Surrogate-model predictions

estimated r2SCAN+rVV10 gives HfB12(100) (Fm-3m) on ThN(100) (Fm-3m) a work of interfacial separation of 3.92 J m⁻².
estimated r2SCAN+rVV10 predicts that NbGa3(101) (I4/mmm) on TbHg(100) (Pm-3m) has a work of interfacial separation of 3.15 J m⁻².
estimated r2SCAN+rVV10 predicts that P63/mcm Hf5Si3(0001) on Pnma HfSi(001) has a work of interfacial separation of 3.68 J m⁻².
estimated r2SCAN+rVV10 gives Cs2O(0001) (R-3m) on CaCd2P2(0001) (P-3m1) a work of interfacial separation of 0.36 J m⁻².
estimated r2SCAN+rVV10 predicts that NiTe2(0001) (P-3m1) on YPO4(110) (I41/amd) (remark: this method failed a lab check: work of separation) has a work of interfacial separation of 0.29 J m⁻².
estimated r2SCAN+rVV10 predicts that W(100) (Pm-3n) on YH2(110) (Fm-3m) has a work of interfacial separation of 2.89 J m⁻².
estimated r2SCAN+rVV10 gives HfSi2(010) (Cmcm) on Mg4Nb2O9(0001) (P-3c1) (remark: this method failed a lab check: work of separation) a work of interfacial separation of 1.17 J m⁻².
estimated r2SCAN+rVV10 predicts that P6/mmm SrAg5(0001) on Im-3m Fe(110) has a work of interfacial separation of 2.53 J m⁻².
estimated r2SCAN+rVV10 predicts that NiSi2(111) (Fm-3m) on Sb2Te3(0001) (R-3m) (remark: this method failed a lab check: work of separation) has a work of interfacial separation of 0.45 J m⁻².
estimated r2SCAN+rVV10 gives Re(0001) on N-ended Ti3AlN(001) (antiperovskite structure) (remark: this method has passed no lab check, and failed one on pairs that react) a work of separation (WoS) of 4.1 J m⁻².
estimated r2SCAN+rVV10 predicts that VB(010) (Cmcm) on ZrMo2(110) (Fd-3m) has a work of interfacial separation of 4.86 J m⁻².
estimated r2SCAN+rVV10 gives Sm(0001) (P63/mmc) on ScPt(111) (Pm-3m) a work of interfacial separation of 2.95 J m⁻².